Surrogate-model predictions

FePt (001) on a Ca2Ta2O7 (100) substrate
functional: ML-estimated r2SCAN+rVV10
remark: this method failed a lab check: work of separation
work of separation (WoS): 1.13 J/m2